Estimates for ideal, clean interfaces

cubic ytterbium(111)/rhombohedral RbLuSe₂(10-14) stack / ML-r2SCAN+rVV10 (remark: this method failed a lab check: work of separation) / interfacial work of separation 0.66 J/m^2
cubic ScPt(110)/cubic cesium fluoride (100) stack / ML-r2SCAN+rVV10 (remark: this method failed a lab check: work of separation) / interfacial work of separation 0.71 J/m^2
cubic SrMg(110)/hexagonal niobium diboride (10-11) stack / ML-r2SCAN+rVV10 / interfacial work of separation 2.03 J/m^2
cubic potassium bromide (110)/monoclinic hafnium triselenide (10-1) stack / ML-r2SCAN+rVV10 / interfacial work of separation 0.26 J/m^2
cubic potassium hexachloropalladate(IV) (111)/trigonal lanthanum oxysulfide (0001) stack / ML-r2SCAN+rVV10 / interfacial work of separation 0.72 J/m^2
hafnium(0001)/yttrium orthovanadate (100) / ML-r2SCAN+rVV10 (remark: this method failed a lab check: a work of adhesion's change between two substrates) / interfacial work of separation 2.37 J/m^2
lead(111)/lead fluoride (110) / ML-r2SCAN+rVV10 (remark: this method failed a lab check: a work of adhesion's change between two substrates) / interfacial work of separation 0.34 J/m^2
pyrochlore bismuth ruthenate (111)/tetragonal zirconium silicon selenide (001) stack / ML-r2SCAN+rVV10 / interfacial work of separation 0.52 J/m^2
cubic scandium trialuminide (111)/CsCl-type HoHg(110) stack / ML-r2SCAN+rVV10 / interfacial work of separation 2.15 J/m^2
I4/mcm W2B(001) on Pm-3m CsCl(100) / ML-r2SCAN+rVV10 (remark: this method failed a lab check: work of separation) / interfacial work of separation 0.91 J/m^2
Cmc21 Bi2GeO5(100) on Fm-3m Cs2TeBr6(100) / ML-r2SCAN+rVV10 / interfacial work of separation 0.28 J/m^2
hexagonal zinc oxide (0001)A/β-Ag₂MoO₄(111) stack / ML-r2SCAN+rVV10 / interfacial work of separation 1.2 J/m^2
tetragonal silver orthosilicate (111)/trigonal beryllium fluoride (10-10) stack / ML-r2SCAN+rVV10 / interfacial work of separation 0.87 J/m^2
tetragonal molybdenum disilicide (001)/half-Heusler ZrCoBi(110) stack / ML-r2SCAN+rVV10 (remark: this method failed a lab check: work of separation) / interfacial work of separation 2.68 J/m^2
tetragonal copper gallium sulfide (101)/scheelite-type CaZnF₄(101) stack / ML-r2SCAN+rVV10 / interfacial work of separation 1.05 J/m^2
cubic Ba₃SnO(100)/tetragonal indium bismuthide (001) stack / ML-r2SCAN+rVV10 / interfacial work of separation 1.19 J/m^2
hexagonal strontium(0001)/tetragonal barium molybdate (101) stack / ML-r2SCAN+rVV10 (remark: this method failed a lab check: work of separation) / interfacial work of separation 0.82 J/m^2
fcc thorium(111)/tetragonal Ta₄N₅(100) stack / ML-r2SCAN+rVV10 / interfacial work of separation 3.27 J/m^2
Pnma La2TiO5(001) on P-4m2 InGaSb2(100) [zincblende (110)] / ML-r2SCAN+rVV10 / interfacial work of separation 0.68 J/m^2
rhombohedral LaCuO₃(11-20)/tetragonal CoPt(001) stack / ML-r2SCAN+rVV10 / interfacial work of separation 3.29 J/m^2
Cu(001) on NaTaO3(010) (orthorhombic perovskite structure) / ML-r2SCAN+rVV10 (remark: this method failed a lab check: a work of adhesion's change between two substrates) / interfacial work of separation 0.66 J/m^2
cubic strontium sulfide (100)/rhombohedral Bi₂Te₂S(0001) stack / ML-r2SCAN+rVV10 / interfacial work of separation 0.34 J/m^2
fluorite-type nickel disilicide (110)/orthorhombic barium hydride (011) stack / ML-r2SCAN+rVV10 (remark: this method failed a lab check: work of separation) / interfacial work of separation 0.97 J/m^2
monoclinic titanium monoxide (001)/fluorite calcium fluoride (111) stack / ML-r2SCAN+rVV10 (remark: this method failed a lab check: work of separation) / interfacial work of separation 1.14 J/m^2
tetragonal diiron boride (101)/hexagonal niobium nitride (10-11) stack / ML-r2SCAN+rVV10 / interfacial work of separation 3.94 J/m^2
Ni(111) on OsO2(110) (rutile structure) / ML-r2SCAN+rVV10 (remark: this method has passed no lab check, and failed one on pairs that react) / interfacial work of separation 2.48 J/m^2
B2 TbMg(100)/orthorhombic Ru₅Si₃(010) stack / ML-r2SCAN+rVV10 / interfacial work of separation 3.87 J/m^2
hexagonal yttrium diboride (11-20)/AlB2-type yttrium disilicide (10-10) stack / ML-r2SCAN+rVV10 / interfacial work of separation 2.55 J/m^2
cubic YIr₂(100)/tantalum nitride (10-11) (P-62m) stack / ML-r2SCAN+rVV10 / interfacial work of separation 3.48 J/m^2
hafnium(0001)/tantalum carbide (001) / ML-r2SCAN+rVV10 (remark: this method has passed no lab check, and failed one on pairs that react) / interfacial work of separation 3.57 J/m^2
tetragonal pentavanadium trisilicide (110)/rhombohedral barium titanate (11-20) stack / ML-r2SCAN+rVV10 (remark: this method failed a lab check: work of separation) / interfacial work of separation 2.27 J/m^2
lanthanum(111)/lithium phosphate (010) / ML-r2SCAN+rVV10 (remark: this method failed a lab check: a work of adhesion's change between two substrates) / interfacial work of separation 0.77 J/m^2